Calculated results with some random noise added

crystal  system  functional  remark  result
tetragonal SrTiO3  nearest-neighbour configuration of the Mg_Ti substitutional defect and a vacancy on the O sublattice  approximate HSE06  sensitive to the host's soft mode; the perfect host can distort, which the reference lacks; the host may rearrange around Mg_Ti–v_O(+2)  ε(+2/0) − E_V 0.65 eV
monoclinic HfO2  mobile interstitial C with charge +4  approximate r2SCAN  -  migration energy (along [0 0 1]) 0.67 eV